Throughout this document, values are a machine-learned model's estimates of what the named functional would produce, not calculations or measurements. Some random noise has been added.

For the Na(110)/TiO2-terminated SrTiO₃(001) (cubic perovskite type) stack with Mn at a dose of 1.2e15 cm^-2 between the layers (remark: not checked against measurements), we find the surrogate r2SCAN relaxed adhesion energy (work per area to split the interface, minimized over which surface keeps the impurity) to be 1.6 J m⁻².
The relaxed work of separation (impurity left on the energetically preferred surface) obtained with surrogate r2SCAN for the NiAl(110)/HfN(001) (rock salt type) stack with S at 1/3 monolayer coverage between the layers (remark: not checked against measurements) is about 0.69 J m⁻².
Method: surrogate r2SCAN; property: film-substrate work of separation (including relaxation, with the impurity remaining on the surface where it is more stable); structure: the NiAl(110)/TaN(110) (rock salt structure) stack with 6.1 atoms of C per square nanometre between the layers (remark: not checked against measurements); value: 3.03 J m⁻².
Surrogate r2SCAN+rVV10 predicts the separation energy per unit area (after relaxation, impurity kept on the side that minimizes the energy) for the In(101)/Nb-terminated NbB₂(0001) (aluminium diboride type) interface with C at a coverage of 1/2 ML (remark: this method has passed no lab check, and failed one on pairs that react) to be about 2.6 J m⁻².
The predicted impurity-modified work of separation for an interface holding 6.6e14 atoms/cm² of Cl between Au(111) and TiN(110) (rock salt type) (remark: not checked against measurements), using surrogate r2SCAN, is about 0.1 J m⁻².
The table lists the surrogate r2SCAN+rVV10 work of adhesion (energy per area to part the interface into relaxed surfaces, leaving the impurity where the energy is lower) for Sb(0001) on GaN(11-20) (wurtzite type) with 7.9e14 atoms/cm² of S trapped beneath the film (remark: this method failed its lab check) as 0.5 J m⁻².
Within surrogate r2SCAN, the relaxed film-substrate work of separation for the RuAl(110)/WB(112) (α-MoB type) interface with a sheet density of 1.0e15 Cl atoms per cm² (remark: not checked against measurements) comes to 0.44 J m⁻².
In this work, the relaxed interfacial work of separation for an interface holding an amount of H equivalent to 1.00 ML between Mg(0001) and LiF(110) (rock salt type) (remark: this method failed a lab check: a work of adhesion's change between two substrates) at the surrogate r2SCAN+rVV10 level is 0.8 J m⁻².
The surrogate r2SCAN number for the work of separation (relaxed, with the impurity staying on whichever surface gives the lower energy) of Sb(0001) bonded to KCl(001) (rock salt type) with 6.2 atoms/nm² of N in between (remark: not checked against measurements) is 0.2 J m⁻².
This section concerns the CuPd(110)/IrO₂(100) (rutile type) junction incorporating Zr at a dose of 7.1e14 cm^-2 (remark: not checked against measurements), whose relaxed separation work (lower of the values for leaving the impurity on the film or on the substrate) in surrogate r2SCAN is 1.29 J m⁻².
The surrogate r2SCAN number for the interfacial work of separation of Au(111) on SnO₂(110) (rutile type) with 11.6 atoms/nm² of Al where the two meet (remark: not checked against measurements) is 1.59 J m⁻².
The work of separation obtained with surrogate r2SCAN+rVV10 for an overlayer of Ru(0001) on TaN(10-10) (tungsten carbide structure) with H at an areal density of 3.6 nm^-2 at the buried interface (remark: this method has passed no lab check, and failed one on pairs that react) is 2.6 J m⁻².
